{"formula": "Li₂FeInS₄", "sg": "#121", "xc": "ML-r2SCAN shifted to the HSE06 gap", "double refraction for 589 nm light": 0.100}
{"formula": "Ca₃Sn₃Pt₂O₁₃", "sg": "#1", "xc": "ML-r²SCAN", "largest thin-film piezoelectric coefficient e31,f [C/m2]": 0.57}